Machine-learning estimates, not calculations

- θ-Al2O3, nearest-neighbour pair of Cl at a site normally held by O and P on the Al sublattice: ML-HSE06 binding energy in the neutral charge state 2.05 eV